If I recall correctly, P4/nmm LaLiGe has an ML-estimated isotropic shear modulus of 23.6 GPa.